# Approximate values from a learned model for known or invented materials (not first-principles results)

NbO₆Pb₂Sc [R3, #146], Li_Pb center
functional: an ML model of the study of a defect (r2SCAN, against HSE06's band edges)
remark: further charges may be stable
defect's formation energy in mid-gap, under the growth that favours it: 0.25 eV